Compound	Space group	Case	Method	Median mean free path of heat-carrying phonons [nm]
BeSn₂Pd₂S₃ (beryllium tin palladium sulfide)	P6₃mc	at 300 kelvin	ML-r²SCAN	23.3